Estimates, from a fitted model

Each compound, then its ML-estimated band gap [electronvolts]
P0.7Ba1.3InSbSe5: 1.80
Nb2.1V4.9S12: 0.31
CaCeAlS4: 2.78
RbH2ClO2: 5.75
Cs4Mo2OCl10: 1.34
Pb2Ti4S9F2 [C2/m]: 1.15
LaAl0.02In0.98O3: 4.09
Rb2Zn0.7Cu0.3Br2Cl2: 2.64
PtB2Te [Im-3]: 0.98
K3Ta2NbSe11: 1.21
Cs2AlAgBr6: 4.02
BaAl2GeSe6: 2.54
Cu0.7Na0.3Se2 [Pa-3]: 1.25
Eu0.64Sr0.36B2As2: 0.76
InBi2ClO4: 2.40
Cd0.6Zn0.5S0.5Se0.4: 2.10
Cr6Cu3Se2O16: 2.07
CsHf0.2W1.8O6: 3.40
EuAl0.1Ga1.9Se4: 2.21
Al2RuSe5: 1.06
CaTa2Sb2O9: 3.99
Mg2Tb3Sb2.82Bi0.18O14: 4.05
NbTe4I4O: 0.85
Ca0.96Ba0.04Te: 3.73